Estimates for ideal, clean interfaces

Crystal; Functional; Remark; W_sep [J/m2]
Im-3m Mo(100) on Im-3m Ir3Ge7(100); ML-predicted r2SCAN+rVV10; -; 4.1
Be(0001) coating on OsB2(110); ML-predicted r2SCAN+rVV10; this method has passed no lab check, and failed one on pairs that react; 3.9
P63/mmc Ru(10-10) on Fdd2 PtF4(110); ML-predicted r2SCAN+rVV10; this method failed a lab check: work of separation; 2.4
orthorhombic Ag3Sn(001)/hexagonal WC(11-20) junction; ML-predicted r2SCAN+rVV10; -; 2.4
cubic ZnGa2O4(110)/cubic TiCoSb(110) junction; ML-predicted r2SCAN+rVV10; -; 2.3
P42/m PdS(110) on P42/mnm MgH2(110); ML-predicted r2SCAN+rVV10; -; 1.2
I-4 Ni3P(100) on I4/mmm TaNi2(112); ML-predicted r2SCAN+rVV10; -; 4.9
M-LiTa3O8(010)/ε-ZnO2H2(001) junction; ML-predicted r2SCAN+rVV10; -; 1.6